Machine-learning estimates, not calculations

* tetragonal Zr$_2$Ni(211) on cubic Ni(111): ML-r²SCAN+rVV10 work of separation 4.54 J/m²
* orthorhombic LaOS(201) on cubic PbS(100): ML-r²SCAN+rVV10 work of separation 0.68 J/m²
* orthorhombic AuSn$_4$(001) on orthorhombic Ti$_3$B$_4$(001): ML-r²SCAN+rVV10 work of separation 2.18 J/m²
* P4/mmm FePt(100) on I4/mmm OsAl2(110): ML-r²SCAN+rVV10 (remark: this method failed a lab check: work of separation) work of separation 3.53 J/m²